Learned estimates of DFT results for real and hypothetical materials (not calculations):

Within ML-r²SCAN+rVV10 with HSE06 band edges, CuAu (101) on a cubic perovskite-type KTaO3 (110) substrate is found to have a barrier height ΦBn of -0.17 eV. Within ML-r²SCAN+rVV10 with HSE06 band edges, Os(0001) on TiO2(001) (anatase structure) is found to have a barrier height ΦBn of 0.48 eV. Within ML-r²SCAN+rVV10 with HSE06 band edges, Mo (110) on a scheelite-type SrMoO4 (001) substrate is found to have a barrier height ΦBn of 0.80 eV. Within ML-r²SCAN+rVV10 with HSE06 band edges, W (110) on a zabuyelite-type Li2CO3 (001) substrate is found to have a barrier height ΦBn of 3.71 eV.